ML-r2SCAN+rVV10 shifted to the HSE06 gap predicts that C22H22CoY8O6Se2 (space group P-1) has a birefringence at 589 nm of 0.169.
ML-r²SCAN gives Sr3Ca3Sb4Pt4 (space group C2/m) an interband ε2 (1.25 eV) of 11.1.
ML-r²SCAN predicts that CaPdV4 (space group Cmcm) has a resistivity times mean free path along worst axis of 50 ×10⁻¹⁶ Ω m².
ML-r2SCAN shifted to the HSE06 gap gives RaCdBr4 (space group Cmc21) an onset of direct absorption at 10 per μm of 4.99 eV.
ML-r2SCAN, against HSE06's band edges predicts that Ag on Zn's site in Zn8Se7S (space group F-43m) has a defect's deepest level, from the nearer band edge of 0.80 eV.
ML-r²SCAN predicts that Sc3Ti2Fe3Ni3Pt12 (space group P-62m) has a lowest plasmon of 13.2 eV.
ML-r²SCAN predicts that Y2BiN (space group P63/mmc) has an elastic constant (C11) of 139 GPa.
ML-r2SCAN+U shifted to the HSE06 gap gives CuMgAlF6 (space group P-31c) a Abbe number of 61.9.